Estimates for ideal, clean interfaces

formula; method; remark; ideal work of separation [J m⁻²]
Cr₂AlC(0001) deposited on Ni₃Ge(100); estimated r2SCAN+rVV10; -; 5.85
Pm-3m ScPd3(110) on P63/mmc AgAlO2(10-10); estimated r2SCAN+rVV10; this method failed a lab check: work of separation; 1.81
Ta₂O₅(110) deposited on SrTiN₂(001); estimated r2SCAN+rVV10; -; 1.56
NbB₂(10-11) deposited on CuMnAs(001); estimated r2SCAN+rVV10; -; 3.06
Ta₂C(0001) deposited on ThNi₂(10-10); estimated r2SCAN+rVV10; -; 5.18
TaMoN(001) deposited on CuAu₃(100); estimated r2SCAN+rVV10; -; 1.95
B-terminated aluminium diboride-type NbB₂(0001)/Zr(0001) interface; estimated r2SCAN+rVV10; this method has passed no lab check, and failed one on pairs that react; 7.1
Fm-3m Pd(100) on P21/m Ir4Si5(001); estimated r2SCAN+rVV10; -; 4.39
C40-type NbSi₂(0001)/Ga(010) interface; estimated r2SCAN+rVV10; this method has passed no lab check, and failed one on pairs that react; 2.4
Fe₂B(101) deposited on β-W(100); estimated r2SCAN+rVV10; -; 5.2
CdF₂(111) deposited on GeSb₂Te₄(0001); estimated r2SCAN+rVV10; -; 0.3
Nb₂GaC(0001) deposited on Pt₃Te₄(0001); estimated r2SCAN+rVV10; -; 2.67